Estimates, from a fitted model

# ML-estimated point of fusion [K]; ML-estimated volume per atom [Å³]; ML-estimated modulus of rigidity [gigapascals]
K2Rh3Se2 is 1100 22.9 20.7
Ge2K4N6Sr3 is 1300 18.46 26.8
Ag7Se4 is 1100 20.5 15.5
ClNi3 is 1300 13.62 38.7
Sc5Zn3 is 1400 20.3 42.2
As4CdIn4O is 1100 25.3 25.4
Pt2SbO2Br3 is 800 22.8 15.1
AgNa6Sb3Se8 is 800 26.1 11.6
orthorhombic Hg0.9Bi0.1 (No. 64) is 400 25.0 6.7
FeI4Tl is 650 38.5 6.6
GeNbSn is 1500 19.12 77
GdLa is 1300 34.9 17.5
As2CuInSe6 is 780 24.5 13.8
MnO4Si is 1500 11.03 65
Br3CoRb is 780 29.5 7.4
BaF3 is 990 15.53 21.9
tetragonal CuFe2 (No. 139) is 1300 12.03 58
Ni2Te is 1300 15.41 36.5
Br6DyP is 550 33.2 6.4
AgSb(PSe3)2 is 770 25.2 13.0
Br6GeRb2 is 750 32.4 6.6
BeSb2Si is 1200 24.0 42.5
IOYb is 1600 23.3 23.5
CsGdO3Zn is 1700 17.38 33.9